Estimated by a model fitted to DFT

ML-HSE06 hybrid DFT gives Bi_Ge-Pt_Ge in diamond-cubic Ge (Fd3̄m, cubic) a binding energy (positive if they attract) (between neutral defects) of 0.77 eV.

surrogate HSE06 hybrid DFT gives Na_Ga-Si_Ga in CuAu-I ordered In₀.₅Ga₀.₅As (P4̄m2, tetragonal) (ordered alloy) a binding energy (positive if they attract) (Na_Ga(-2) + Si_Ga(+1) → Na_Ga–Si_Ga(-1)) of 0.63 eV.

ML-predicted HSE06 hybrid DFT gives interstitial Li next to interstitial Ni in β-Ga2O3 (C2/m) a binding energy (positive if they attract) (Li_i(+1) + Ni_i(+1) → Li_i–Ni_i(+2)) of -0.31 eV.

ML-estimated HSE06 hybrid DFT predicts that Se_S-Si_Zn in cubic ZnS has a binding energy (positive if they attract) (Fermi level at mid-gap) of 0.08 eV.